Surrogate-model predictions

crystal	method	remark	work of separation [J/m²]
orthorhombic V6Si5 (011) on top of orthorhombic YGe (010)	ML-estimated r2SCAN+rVV10	-	2.47
hexagonal NbAu2 (10-11) on top of rhombohedral Zr3O (10-11)	ML-estimated r2SCAN+rVV10	-	3.42
Pm-3m YbPd(111) on P63/mmc MoS2(0001)	ML-estimated r2SCAN+rVV10	this method failed a lab check: work of separation	1.25
cubic TiC (100) on top of cubic AlSb (100)	ML-estimated r2SCAN+rVV10	this method failed a lab check: work of separation	1.32
orthorhombic perovskite SrRuO3 (010) on top of orthorhombic RuB2 (001)	ML-estimated r2SCAN+rVV10	-	2.7
MAX-phase Ti2GaN (10-10) on top of hexagonal WSe2 (0001)	ML-estimated r2SCAN+rVV10	this method failed a lab check: work of separation	0.47
trigonal Sm2O2Se (01-11) on top of tetragonal SrMoO4 (001)	ML-estimated r2SCAN+rVV10	-	0.76
orthorhombic YGe (010) on top of orthorhombic ZrGe2 (010)	ML-estimated r2SCAN+rVV10	-	2.56
hexagonal Zn (10-10) on top of α-W (110)	ML-estimated r2SCAN+rVV10	-	3.11
hexagonal TiSe (10-10) on top of fcc Pd (111)	ML-estimated r2SCAN+rVV10	-	2.72
cubic PbTiO3 (110) on top of PuBr3-type DyCl3 (001)	ML-estimated r2SCAN+rVV10	-	0.48
rhombohedral Ni3S2 (01-12) on top of tetragonal ZnCN2 (110)	ML-estimated r2SCAN+rVV10	this method failed a lab check: work of separation	1.2
NaTl-type LiGa (110) on top of tetragonal Ti5Se4 (100)	ML-estimated r2SCAN+rVV10	-	0.9
hexagonal GaS (0001) on top of tetragonal Ba2ZnN2 (101)	ML-estimated r2SCAN+rVV10	-	0.44
Sc(0001) on LaB6(111) (calcium hexaboride structure)	ML-estimated r2SCAN+rVV10	this method has passed no lab check, and failed one on pairs that react	2.81
tetragonal Sr4As2O (001) on top of tetragonal Ba2ZrO4 (001)	ML-estimated r2SCAN+rVV10	-	0.66
cubic BaTe (100) on top of fluorite-type HgF2 (111)	ML-estimated r2SCAN+rVV10	-	1.32
Cmcm VB(010) on C2/m Pt3Si(11-1)	ML-estimated r2SCAN+rVV10	-	4.45
tetragonal Y2BiO2 (103) on top of hexagonal Hf5Al3N (10-10)	ML-estimated r2SCAN+rVV10	-	1.81
AlB2-type YbSi2 (11-20) on top of orthorhombic Pd7Se4 (010)	ML-estimated r2SCAN+rVV10	-	2.68
CoAl (110) deposited on SiO2 (0001) (quartz type)	ML-estimated r2SCAN+rVV10	this method failed a lab check: a work of adhesion's change between two substrates	0.24
Pm-3m RuAl(111) on I4/mcm Fe2B(001)	ML-estimated r2SCAN+rVV10	-	4.61
tetragonal TiAlN2 (001) [rock salt (100)] on top of half-Heusler VFeSb (100)	ML-estimated r2SCAN+rVV10	this method failed a lab check: work of separation	3.12
spinel MgSc2S4 (100) on top of tetragonal HfO2 (001)	ML-estimated r2SCAN+rVV10	-	1.06